In place of calculations or measurements, all entries below give a machine-learned model's estimate of what the named method would yield. Some random noise has been added.

If you need the pair binding strength (energy by which the neutral pair lies below its separate neutral constituents) for a pair of adjacent defects in SiGe, ordered as zinc blende (the real alloy is random) comprising Fe at a site normally held by Si and Ga on the Si sublattice, ML-estimated HSE06 gives 0.46 eV.
The ML-estimated r2SCAN+rVV10 number for the film-substrate work of separation (including relaxation, with the impurity remaining on the surface where it is more stable) of Ru(0001) in contact with BaO-ended cubic perovskite-type BaZrO3(001) across an interface containing 9.5 atoms of C per square nanometre (remark: this method failed a lab check: a work of adhesion's change between two substrates) is 1.4 J/m2.
Modelling a pair of adjacent defects in Sc2O3 (Ia-3) comprising S on the O sublattice and a single Ta atom replacing Sc (remark: all defects neutral) with ML-estimated HSE06, one finds that the defect-defect binding energy is about -0.14 eV.
The ML-estimated HSE06 result for the pair binding energy (neutral charge states, negative if unbound) of the nearest-neighbour configuration of a single Se atom replacing Ge and an interstitial Zn atom in SiGe, ordered as zinc blende (the real alloy is random) is 1.4 eV.
In this work, the neutral-interstitial binding energy for an extra C atom between lattice sites attached to a vacancy whose nearest neighbours include two Bi in silicon at the ML-estimated HSE06 level is 3.2 eV.
For one Ru atom in place of a host Ge atom with the Al interstitial as its nearest neighbour in SiGe, ordered as zinc blende (the real alloy is random), we find the ML-estimated HSE06 pair binding energy (neutral charge states, negative if unbound) to be 2.3 eV.
For reference, the ML-estimated r2SCAN interfacial segregation energy (energy at the preferred interface site, taking the semiconductor interior as zero) for an extra Ag atom between lattice sites where Y meets Si(111) (remark: an idealized interface) is -3.1 eV.
For reference, the ML-estimated r2SCAN interfacial segregation energy (energy at the preferred interface site, taking the semiconductor interior as zero) for an extra W atom between lattice sites at the Pb/SiGe(110) interface (remark: an idealized interface) is -0.6 eV.
